Q: What does ML-r2SCAN+rVV10 with HSE06 band edges give for the Rh (001)/ZrO2 (111) (baddeleyite type) interface?
A: The n-type barrier height is 1.86 eV.

Task: estimate the ML-r2SCAN+rVV10 with HSE06 band edges result for Zn(0001) on Li3PO4(110) (lithiophosphate structure).
Answer: n-type barrier height 4.59 eV

Q: What does ML-r2SCAN+rVV10 with HSE06 band edges give for the W (110)/orthorhombic perovskite-type SrHfO3 (001) interface?
A: The n-type barrier height is 1.54 eV.

Task: estimate the ML-r2SCAN+rVV10 with HSE06 band edges result for Li(110) on LaScO3(100) (orthorhombic perovskite structure).
Answer: n-type barrier height 1.25 eV

Task: estimate the ML-r2SCAN+rVV10 with HSE06 band edges result for the RuAl (110)/Ga2O3 (0001) (corundum type) interface.
Answer: n-type barrier height 1.34 eV

Q: What does ML-r2SCAN+rVV10 with HSE06 band edges give for the Nb (110)/pseudobrookite-type Ta3N5 (110) interface?
A: The n-type barrier height is 0.29 eV.

Q: What does ML-r2SCAN+rVV10 with HSE06 band edges give for Pt(001) on CeO2(110) (fluorite structure)?
A: The n-type barrier height is 1.08 eV.

Q: What does ML-r2SCAN+rVV10 with HSE06 band edges give for the Pt3Sn (111)/rock salt-type MgO (110) interface?
A: The n-type barrier height is 3.46 eV.

Q: What does ML-r2SCAN+rVV10 with HSE06 band edges give for Bi(0001) on La-ended La2SiO5(010) (X1 oxyorthosilicate structure)?
A: The n-type barrier height is 2.87 eV.

Task: estimate the ML-r2SCAN+rVV10 with HSE06 band edges result for Co(0001) on In2O3(0001) (corundum structure).
Answer: n-type barrier height -0.25 eV

Q: What does ML-r2SCAN+rVV10 with HSE06 band edges give for the Al3Sc (111)/HfO2 (001) (tetragonal zirconia type) interface?
A: The n-type barrier height is 1.48 eV.

Q: What does ML-r2SCAN+rVV10 with HSE06 band edges give for the Tl (0001)/rock salt-type BaO (110) interface?
A: The n-type barrier height is 0.67 eV.

Q: What does ML-r2SCAN+rVV10 with HSE06 band edges give for the Sb (0001)/zircon-type ZrSiO4 (100) interface?
A: The n-type barrier height is 2.04 eV.

Task: estimate the ML-r2SCAN+rVV10 with HSE06 band edges result for Nb(110) on NaF(001) (rock salt structure).
Answer: n-type barrier height 2.41 eV

Task: estimate the ML-r2SCAN+rVV10 with HSE06 band edges result for the CuPd (110)/rhombohedral trifluoride-type AlF3 (10−10) interface.
Answer: n-type barrier height 2.66 eV

Q: What does ML-r2SCAN+rVV10 with HSE06 band edges give for the Au (001)/rhombohedral trifluoride-type AlF3 (10−10) interface?
A: The n-type barrier height is 2.76 eV.

Task: estimate the ML-r2SCAN+rVV10 with HSE06 band edges result for the Co (0001)/calcite-type CaCO3 (10−14) interface.
Answer: n-type barrier height 3.64 eV

Task: estimate the ML-r2SCAN+rVV10 with HSE06 band edges result for the Rh (111)/M′-fergusonite-type YTaO4 (−111) interface.
Answer: n-type barrier height 2.27 eV

Task: estimate the ML-r2SCAN+rVV10 with HSE06 band edges result for the Au (111)/lithiophosphate-type Li3PO4 (010) interface.
Answer: n-type barrier height 5.16 eV

Task: estimate the ML-r2SCAN+rVV10 with HSE06 band edges result for the Pd (111)/SrO-ended cubic perovskite-type SrTiO3 (001) interface.
Answer: n-type barrier height 1.75 eV

Q: What does ML-r2SCAN+rVV10 with HSE06 band edges give for the Rh (111)/Ca-ended orthorhombic perovskite-type CaZrO3 (010) interface?
A: The n-type barrier height is 2.37 eV.

Task: estimate the ML-r2SCAN+rVV10 with HSE06 band edges result for W(110) on MgO(110) (rock salt structure).
Answer: n-type barrier height 2.55 eV

Task: estimate the ML-r2SCAN+rVV10 with HSE06 band edges result for Pt(111) on CaZrO3(001) (orthorhombic perovskite structure).
Answer: n-type barrier height 2.64 eV

Q: What does ML-r2SCAN+rVV10 with HSE06 band edges give for the Ag (111)/B-type pentoxide-type Nb2O5 (100) interface?
A: The n-type barrier height is 0.28 eV.